Machine-learning estimates for materials that may not exist (not first-principles results):

Task: estimate the ML-r²SCAN+rVV10 result for Sr2GeS4(010) surface in Ama2 (from the bulk band edges).
Answer: CBM depth below vacuum 1.77 eV

Q: What does ML-HSE06 give for La2Mn2O3Se2(001) surface in I4/mmm (from the bulk band edges)?
A: The CBM depth below vacuum is 3.48 eV.

Q: What does ML-r2SCAN give for Ca3TiO5(104) surface in P-1 (from the bulk band edges)?
A: The CBM depth below vacuum is 1.33 eV.

Q: What does ML-HSE06 give for NaAsTe2(310) surface in I41md (from the bulk band edges)?
A: The CBM depth below vacuum is 3.90 eV.

Q: What does ML-r²SCAN+rVV10 give for CuBe2GaS4(103) surface in I-4 (from the bulk band edges)?
A: The CBM depth below vacuum is 3.31 eV.

Q: What does ML-r2SCAN give for BaGa2Sb2O7(10-14) surface in R32 (from the bulk band edges)?
A: The CBM depth below vacuum is 2.54 eV.

Task: estimate the ML-r²SCAN+rVV10 result for the (010) surface of Ga3PSe3 in Cmc21 (from the bulk band edges).
Answer: CBM depth below vacuum 4.32 eV

Task: estimate the ML-HSE06 result for Ho3ScSn4Te2S8(01-12) surface in R-3m (from the bulk band edges) (remark: 4f levels left out).
Answer: CBM depth below vacuum 3.35 eV

Q: What does ML-HSE06 give for Nb2Tl3BiPd3Se11(010) surface in Pca21 (from the bulk band edges)?
A: The CBM depth below vacuum is 4.04 eV.

Q: What does ML-HSE06 give for the (201) surface of AsS2 in P21 (from the bulk band edges)?
A: The CBM depth below vacuum is 4.09 eV.

Task: estimate the ML-r²SCAN+U+rVV10 result for a (001)-oriented surface of platinum dioxide (PtO2) in C2/m (from the bulk band edges).
Answer: CBM depth below vacuum 6.24 eV

Task: estimate the ML-HSE06 result for Ba4As2Se(001) surface in I41/amd (from the bulk band edges).
Answer: CBM depth below vacuum 1.94 eV

Q: What does ML-HSE06 give for a (010)-oriented surface of HZO (HfZrO4) in P21/c (from the bulk band edges)?
A: The CBM depth below vacuum is 3.06 eV.

Q: What does ML-r²SCAN+rVV10 give for Au2SiSe3(010) surface in Cc (from the bulk band edges)?
A: The CBM depth below vacuum is 4.43 eV.

Task: estimate the ML-r²SCAN+U result for Sr2HfNi2RuO8(110) surface in Fd-3m (from the bulk band edges).
Answer: CBM depth below vacuum 3.28 eV

Q: What does ML-r²SCAN+U give for Pb3WO6(01-12) surface in R-3 (from the bulk band edges)?
A: The CBM depth below vacuum is 2.45 eV.